Rough figures, taken from calculations and perturbed at random

According to approximate HSE, Ca incorporated on the Al sublattice next to Y incorporated on the Al sublattice in sapphire (alumina) has a pair binding energy for Fermi energy at mid-gap (positive = bound) of 0.33 eV. According to approximate HSE, Lu incorporated on the Hf sublattice next to Mg incorporated on the Hf sublattice in monoclinic hafnium oxide (space group P21/c) (remark: the host may rearrange around Lu_Hf–Mg_Hf(-1)) has a (3−/−) transition level above the valence band of 1.82 eV. At the approximate HSE level, Al on Si's site next to interstitial Co in diamond cubic Si (space group Fd-3m) shows a pair binding energy for Al_{Si}[−] + Co_{i}[+] → (Al_{Si}-Co_{i})[0] (positive = bound) of 0.7 eV. At the approximate HSE level, Cl incorporated on the C sublattice in 4H-silicon carbide (space group P63mc) shows a (2+/3+) triple donor level above the valence band of 2.35 eV. According to approximate HSE, Li incorporated on the Ga sublattice next to N incorporated on the O sublattice in beta-gallium oxide (space group C2/m) has a pair binding energy for Li_{Ga}[−] + N_{O}[+] → (Li_{Ga}-N_{O})[0] (positive = bound) of 1.98 eV. According to approximate HSE, C on O's site next to N on O's site in HfZrO4 (space group Pc) (an ordered alloy) (remark: a level of C_O–N_O may be missing) has a (0/+) donor level above the valence band of 4.24 eV. According to approximate HSE, C incorporated on the N sublattice next to Sn incorporated on the Ga sublattice in GaN (gallium nitride) has a pair binding energy for C_{N}[0] + Sn_{Ga}[+] → (C_{N}-Sn_{Ga})[+] (positive = bound) of 0.4 eV. At the approximate HSE level, Zn incorporated on the Y sublattice in C-type yttrium oxide shows a (−/0) acceptor level above the valence band of 1.14 eV. According to approximate r²SCAN, Ti migration by the vacancy mechanism in ZnTe (space group F-43m) (zinc-blende, on Zn's site, paired with a vacancy of Zn, charge 0) has a migration barrier for 3D percolation of 0.79 eV. At the approximate HSE level, C incorporated on the O sublattice next to C incorporated on the O sublattice in m-zirconia (remark: a level of C_O–C_O may be missing) shows a pair binding energy for C_{O}[2−] + C_{O}[2+] → (C_{O}-C_{O})[0] (positive = bound) of 4.93 eV. According to approximate HSE, N incorporated on the O sublattice next to Y incorporated on the Hf sublattice in HfSiO4 (hafnium silicate) (space group I41/amd) (remark: N_O–Y_Hf(+4) may not be converged; the host may rearrange around N_O–Y_Hf(+4); N_O(+5) may not be converged; the host may rearrange around N_O(+5)) has a pair binding energy for Fermi energy at the valence band edge (positive = bound) of 1.35 eV. According to approximate HSE, Sb_{i} migration in hexagonal lanthanum oxide (q=+5) has an energy barrier for migration within the (0 0 1) plane of 2.1 eV.